# ML estimates for known or invented materials

When AgAl5S8 (No. 216) is calculated with ML-HSE, the predicted band gap is 2.38 eV.

We ran ML-HSE on NeBa8Ni2Bi4Sb4 (C2/m) and found that its predicted band gap is 0.22 eV.

We ran ML-r²SCAN on a La2CuCrO6(010) slab (No. 2) and found that its valence band maximum below the vacuum level is 5.19 eV.

We ran ML-r2SCAN+rVV10 on amorphous Si28In30Te25S17 (remark: a learned potential made the glass) and found that its energy of formation ΔE_f is -0.19 eV per atom.

When C40-type NbSi2(0001) covered by Cu(001) is calculated with ML-r2SCAN+rVV10 (remark: this method failed a lab check), the ideal work of separation is 3.53 J m-2.

We ran ML-r²SCAN on YIr on top of AlP(001) and found that its interfacial energy γ is 0.02 J m-2.

We ran ML-r²SCAN on the Zn impurity in Al at T = 400 K and found that its grain boundary segregation free energy is -0.16 eV.

When Au2Ga on top of β-Ga2O3(010) is calculated with ML-r²SCAN, the interfacial energy γ is 0.99 J m-2.

We ran ML-r2SCAN+rVV10 on Na4AlNH4 (R3m) and found that its CBM effective mass is 0.43 m_e.

We ran ML-r²SCAN on Nd20Se7 (No. 148) (remark: 4f levels left out) and found that its predicted band gap is 0.00 eV.

When amorphous Si0.78Y0.22O1.646N0.163 is calculated with ML-r²SCAN (remark: a learned potential made the glass), the predicted electronic band gap taking tail states into account is 4.08 eV.

We ran ML-r²SCAN on a dilute Ca solute in La (P6/mmm) and found that its E_sol relative to the pure solute element is 0.13 eV.